Estimated by a model fitted to DFT

crystal  method  remark  result
CoGe(001) with a ScAs(100) overlayer  estimated r2SCAN+rVV10  -  interface separation energy 2.54 J/m²
Al-terminated LiAlO₂(101) covered by Pb(111)  estimated r2SCAN+rVV10  this method failed a lab check: a work of adhesion's change between two substrates  work of interfacial separation per unit area 0.59 J/m²
ScAlO₃(100) with a K(100) overlayer  estimated r2SCAN+rVV10  this method failed a lab check: work of separation  interface separation energy 0.66 J/m²
P4/mmm CoPt(101) on P-3m1 MgBe2N2(0001)  estimated r2SCAN+rVV10  this method failed a lab check: work of separation  interface separation energy 1.25 J/m²